Surrogate-model predictions

* Pm-3m PaIr3(110) on I-42d CuInSe2(103): estimated r²SCAN+rVV10 (remark: this method failed a lab check: work of separation) work of separation W_sep 2.7 J m⁻²
* NaInS2(10-14) on a Rb2O(110) substrate: estimated r²SCAN+rVV10 work of separation W_sep 0.8 J m⁻²
* NiSb2(010) on a Ni3P(110) substrate: estimated r²SCAN+rVV10 work of separation W_sep 1.7 J m⁻²
* TmIn3(110) on a FeAl6(100) substrate: estimated r²SCAN+rVV10 work of separation W_sep 2 J m⁻²